{"formula": "trigonal CuPdAsO6", "sg": "P-31c, No. 163", "xc": "ML-r²SCAN", "atomisation energy per atom [eV atom⁻¹]": 3.9}
{"formula": "triclinic Na6CoCu2Tc3O12", "sg": "P1, No. 1", "xc": "ML-r2SCAN+U", "valence-band separation E_v1 − E_v2 within the VBM spin channel [eV]": 0.04}